Surrogate-model predictions

CoSn(20-21)/Ge₃N₄(10-10) junction; estimated r2SCAN+rVV10 (remark: this method failed a lab check: work of separation); work per unit area to separate the interface into two free surfaces: 2.09 J m⁻²
ThRh₃(100)/BaMoO₃(111) junction; estimated r2SCAN+rVV10; work per unit area to separate the interface into two free surfaces: 4.07 J m⁻²
MoB(001)/V₂AlC(10-10) junction; estimated r2SCAN+rVV10; work per unit area to separate the interface into two free surfaces: 2.61 J m⁻²
Ti₃SiC₂(10-12)/TaB₂(10-12) junction; estimated r2SCAN+rVV10; work per unit area to separate the interface into two free surfaces: 4.3 J m⁻²
ErMg(100)/TiC(100) junction; estimated r2SCAN+rVV10; work per unit area to separate the interface into two free surfaces: 2.56 J m⁻²
IrGe(101)/ZrH₂(101) junction; estimated r2SCAN+rVV10; work per unit area to separate the interface into two free surfaces: 2.6 J m⁻²
Ti₃O(0001)/SrAg₅(0001) junction; estimated r2SCAN+rVV10; work per unit area to separate the interface into two free surfaces: 3.09 J m⁻²
NdPt₂(110)/Tc(0001) junction; estimated r2SCAN+rVV10; work per unit area to separate the interface into two free surfaces: 3.58 J m⁻²
P63/mmc Al5C3N(0001) on Fm-3m CsF(100); estimated r2SCAN+rVV10; work per unit area to separate the interface into two free surfaces: 0.59 J m⁻²
I4/mcm CuAl2(211) on P63/mmc C(0001); estimated r2SCAN+rVV10; work per unit area to separate the interface into two free surfaces: 0.31 J m⁻²
ZrRu(100)/orthorhombic SrZrO₃(010) junction; estimated r2SCAN+rVV10 (remark: this method failed a lab check: work of separation); work per unit area to separate the interface into two free surfaces: 1.95 J m⁻²
CoAsS(010)/BaSb₂O₆(10-12) junction; estimated r2SCAN+rVV10; work per unit area to separate the interface into two free surfaces: 0.96 J m⁻²
Zr(0001)–AlPO₄(10−12) interface; estimated r2SCAN+rVV10 (remark: this method failed a lab check: a work of adhesion's change between two substrates); reversible work per unit area to separate the interface into two free surfaces: 1.89 J m⁻²
Pm-3m YPt3(100) on I-42d MgGeAs2(001); estimated r2SCAN+rVV10 (remark: this method failed a lab check: work of separation); work per unit area to separate the interface into two free surfaces: 3.25 J m⁻²
YbIn(110)/HfPdSn(100) junction; estimated r2SCAN+rVV10 (remark: this method failed a lab check: work of separation); work per unit area to separate the interface into two free surfaces: 2.16 J m⁻²
YGe(010)/VIr₃(100) junction; estimated r2SCAN+rVV10; work per unit area to separate the interface into two free surfaces: 4.03 J m⁻²
LiTl(111)/Sb(0001) junction; estimated r2SCAN+rVV10; work per unit area to separate the interface into two free surfaces: 0.72 J m⁻²
TiSi₂(010) (Cmcm)/Ca₃BiN(100) junction; estimated r2SCAN+rVV10 (remark: this method failed a lab check: work of separation); work per unit area to separate the interface into two free surfaces: 1.77 J m⁻²
Ga₂Te₅(121)/BaZnO₂(01-12) junction; estimated r2SCAN+rVV10; work per unit area to separate the interface into two free surfaces: 1.01 J m⁻²
tetragonal YSi₂(101)/FeSi₂(010) junction; estimated r2SCAN+rVV10 (remark: this method failed a lab check: work of separation); work per unit area to separate the interface into two free surfaces: 2.11 J m⁻²
YCo₅(10-10)/PbBr₂(001) junction; estimated r2SCAN+rVV10 (remark: this method failed a lab check: work of separation); work per unit area to separate the interface into two free surfaces: 1.18 J m⁻²
Ir(110)/NbGe₂(10-11) junction; estimated r2SCAN+rVV10; work per unit area to separate the interface into two free surfaces: 4.61 J m⁻²
cubic HfO₂(111)/trigonal La₂O₃(01-11) junction; estimated r2SCAN+rVV10; work per unit area to separate the interface into two free surfaces: 1.04 J m⁻²
CoSi₂(111)/AlP(111)A junction; estimated r2SCAN+rVV10 (remark: this method failed a lab check: work of separation); work per unit area to separate the interface into two free surfaces: 1.8 J m⁻²
TiGa₃(112)/CdCN₂(01-12) junction; estimated r2SCAN+rVV10 (remark: this method failed a lab check: work of separation); work per unit area to separate the interface into two free surfaces: 1.17 J m⁻²
Rb₂CaH₄(001)/MgCl₂(0001) junction; estimated r2SCAN+rVV10; work per unit area to separate the interface into two free surfaces: 0.14 J m⁻²
PrMg(100)/Ta₂GaC(0001) junction; estimated r2SCAN+rVV10; work per unit area to separate the interface into two free surfaces: 2.98 J m⁻²
R-3m NaTmS2(10-14) on Pnma SrHfO3(010); estimated r2SCAN+rVV10; work per unit area to separate the interface into two free surfaces: 1.62 J m⁻²
P4/mbm YB4(001) on Im-3m Fe(110); estimated r2SCAN+rVV10; work per unit area to separate the interface into two free surfaces: 3.5 J m⁻²
I4/mcm Ni2B(101) on Pnma BaBr2(001); estimated r2SCAN+rVV10 (remark: this method failed a lab check: work of separation); work per unit area to separate the interface into two free surfaces: 0.77 J m⁻²
Ir(111)–C-ended WC(0001) interface; estimated r2SCAN+rVV10 (remark: this method has passed no lab check, and failed one on pairs that react); reversible work per unit area to separate the interface into two free surfaces: 5.6 J m⁻²
NdZn(100)/MgSiAs₂(001) junction; estimated r2SCAN+rVV10 (remark: this method failed a lab check: work of separation); work per unit area to separate the interface into two free surfaces: 2.37 J m⁻²